1. SiGeSe4 (P63/m), at 300 K: ML-r²SCAN+rVV10 median mean free path Λ of thermal energy carriers 27 nm
2. BiCuSe<sub>2</sub> (Pnma, orthorhombic), at 300 K: ML-r²SCAN+rVV10 median mean free path Λ of thermal energy carriers 49 nm
3. Zr<sub>4</sub>O<sub>5</sub>N<sub>2</sub> (I4cm, tetragonal), at 300 K: ML-DFT-r2SCAN median mean free path Λ of thermal energy carriers 78 nm
4. Li2MgSiO4 (Pc), at 300 K: ML-DFT-r2SCAN median mean free path Λ of thermal energy carriers 66 nm